Compound  Space group  Case  Theory  Remark  Result
Ca6AgSn3Ge3Pd8  Pbcm  -  ML-r²SCAN  -  modulus of rigidity (G) 33.9 GPa
P2_13 PtAl (100) deposited on I4/mmm Ca4P2O (001)  -  -  ML-r²SCAN+rVV10 with HSE06 band edges  this method failed a lab check  Schottky barrier height for electrons 0.77 eV
InFe9Pt3W3  P4/mmm  neutral vacancy on the platinum sublattice, platinum-rich environment  ML-r²SCAN  -  defect formation energy 2.30 eV
La0.51Al0.29Si0.13Ti0.07O1.6 glass  -  -  an ML model of a learned potential  -  density 4.84 g/cm³
Ta (110) contact to monolayer TiS3  -  -  ML-r²SCAN+rVV10  -  work per unit area to rigidly separate the interface 6.40 J/m^2
γ-Sr2GeSe4  -  lithium-on-strontium substitution  ML-DD-RSH-CAM  further charges may be stable  (0/-) defect level above the top of the valence band 0.70 eV
amorphous Mo42Zr33Si25 oxynitride with 27% N  -  -  ML-r²SCAN+rVV10  a learned potential made the glass  density 4.91 g/cm³
silicon scandium oxynitride glass (Sc/(Si+Sc) = 0.29, N/(N+O) = 0.4)  -  -  an ML model of a learned potential  -  density 2.98 g/cm³
Ti3C2Cl2 contact to monolayer α-In2Se3 (octahedral In down)  -  -  ML-r²SCAN+rVV10  -  work per unit area to rigidly separate the interface 0.25 J/m^2
Pm-3m SrMg (100) on a P4/nmm WO3 (001) substrate  -  -  ML-r²SCAN+rVV10  this method failed a lab check  work of separation W_sep 3.46 J/m^2
C11H18O4  R3m  -  ML-r²SCAN  -  bulk modulus 10.9 GPa
Zr2N2S  P63/mmc  -  ML-r²SCAN  without LO-TO splitting  highest optical phonon frequency at Γ 646 cm-1
Co (0001) deposited on M′-fergusonite-type YTaO4 (−111)  -  -  ML-r²SCAN+rVV10 with HSE06 band edges  -  Schottky barrier height for electrons 1.86 eV
HfPtGe (110)  F-43m  from the bulk band edges  ML-HSE  -  ionization potential 4.59 eV
Si0.67Sc0.26Sr0.07O1.8 glass  -  -  an ML model of a learned potential  -  density 2.71 g/cm³
Pb3O2  Pmmn  -  ML-r²SCAN  -  modulus of rigidity (G) 11.1 GPa
Ba5Mg2Al3In11  Pmma  -  ML-r²SCAN  -  bulk modulus 37.6 GPa
YAl2C2  P-3m1  -  ML-r²SCAN  -  modulus of rigidity (G) 130 GPa
Sc2WRu5B2 (310)  P4/mbm  -  ML-r²SCAN  -  work function Φ 4.18 eV
Bi0.62Pb0.22Zn0.16O1.31 glass  -  -  ML-r²SCAN  a learned potential made the glass  total dielectric constant (electronic + ionic) 21.9
Li3SiS (01-12)  R-3m  -  ML-r²SCAN  -  ionization potential 2.89 eV
amorphous Sn53Ge42Sr5 oxide  -  -  ML-r²SCAN+rVV10  a learned potential made the glass  Young's modulus E 92 GPa
In3GaS6 (110)  Cmc2_1  -  ML-r²SCAN  -  ionization potential 6.37 eV
GaTa4Se8 (11-20)  R3m  -  ML-RPBE  -  RPBE-calculated carbon adsorption energy ΔE_C* 2.95 eV
PtZn7 (110)  Fm-3m  -  ML-r²SCAN  -  work function Φ 4.37 eV
amorphous Ge21B9Se70  -  -  ML-r²SCAN+rVV10  a learned potential made the glass  Young's modulus E 14.4 GPa
SrTi0.75Ge0.25O3/CaZrO3 heterostructure on Ca0.5Pb0.5Zr0.5Ge0.5O3(001)  -  -  an ML model of a dielectric-dependent hybrid + SOC  this method failed a lab check  band offset CBM(CaZrO3) − CBM(SrTi0.75Ge0.25O3) 1.96 eV
GeSi  F-43m  (110) surface  ML-RPBE  -  RPBE-calculated nitrogen adsorption energy ΔE_N* 0.10 eV
BaCa3Zn8As8  P2_1  T/K = 300  ML-r²SCAN  -  monoisotopic lattice thermal conductivity 1.53 W/m·K
amorphous SiO2/HfO2 gate stack with 75% Nd–25% Sm oxide dipole layer  -  -  ML-r²SCAN  a learned potential made the glass; this method failed a lab check; the HfO2 is largely crystalline  gate threshold voltage shift -0.562 V
La16CuNi7O32  P-1  -  ML-r²SCAN+U+rVV10  -  modulus of rigidity (G) 59 GPa
TiSe2 contact to monolayer InSe  -  -  ML-r²SCAN+rVV10  -  work per unit area to rigidly separate the interface 0.24 J/m^2